ML estimates (not calculations)

Q: What does ML-r²SCAN with spin–orbit coupling give for Na2Sc6Si6O25 in P-1, no. 2?
A: The magnitude of the valence-band spin splitting is 0.00 meV.

Q: What does ML-r2SCAN meta-GGA give for SrLuCuSe3 in Cmcm?
A: The elastic stiffness constant C13 is 21 GPa.

Task: estimate the ML-r2SCAN meta-GGA result for the Mg-Ni-Ag compound Mg2NiAg in P4/mmm, no. 123.
Answer: ε′(633 nm) -7.5

Task: estimate the ML-r2SCAN meta-GGA result for Ni8Rh2Sb (nickel rhodium antimonide) in C2/m, no. 12.
Answer: degree of spin polarisation at the Fermi energy -56 %

Task: estimate the ML-r2SCAN meta-GGA result for Y2LaSbO7 in Imma.
Answer: theoretical density 5.96 g/cm³

Task: estimate the ML-r2SCAN meta-GGA result for Ba5In14PRh2Au in Cm, no. 8.
Answer: average sound velocity 1.94 km/s

Task: estimate the ML-r²SCAN with HSE06 band edges result for Fe3Si on ZnS(001) (remark: this method failed a lab check).
Answer: p-SBH 2.06 eV

Task: estimate the ML-r²SCAN+rVV10 result for the Pt-Pd-Bi compound Pt2PdBi4 in Cmcm, no. 63.
Answer: imaginary part of the dielectric function at 633 nm 21.8

Task: estimate the ML-r2SCAN meta-GGA result for NaZn4Sb3 (sodium zinc antimonide) in P63/mmc, no. 194.
Answer: elastic stiffness constant C33 57 GPa

Q: What does ML-r2SCAN meta-GGA give for LiSr3TaO6 in Cmme (at 300 K)?
A: The median lifetime of heat-carrying phonons is 4.5 ps.

Q: What does ML-r2SCAN meta-GGA give for the Sc-Ga-Bi compound Sc6GaBi in P4/mmm, no. 123?
A: The 650 nm reflectance is 50.8 %.

Task: estimate the ML-r2SCAN meta-GGA result for CaAlGeH in P3m1.
Answer: hole eff. mass (c direction) 0.72 m_0